Calculated results with some random noise added

Within approximate r2SCAN, Cl_O–V_O pair [+3] in θ-Al2O3 is found to have a hopping barrier for long-range diffusion (along [0 1 0]) of 3.01 eV.
Within approximate HSE06, the O vacancy beside substitutional N on the O sublattice in polar orthorhombic HfO2 (Pca21) (remark: a level of N_O–v_O may be missing) is found to have a Fermi-level-dependent binding energy at the conduction band's bottom of 0.09 eV.
Within approximate HSE06, one Li atom in place of a host Ga atom and one C atom in place of a host N atom on neighbouring sites in wurtzite GaN (remark: C_N–Li_Ga can rearrange into a lower defect) is found to have a complex binding energy with E_F at the conduction band's bottom of -1.71 eV.
N at a site normally held by C and O occupying one C site on neighbouring sites in beta-SiC was studied in approximate HSE06, where its ε(+3/+2) above the valence band maximum equals 1.23 eV.
Within approximate HSE06, Ta substituting for Hf paired with the O vacancy in Hf0.5Zr0.5O2 in hafnia's polar orthorhombic form, with Hf and Zr in alternate (001) planes is found to have a 0/-1 level, VBM-referenced of 5.17 eV.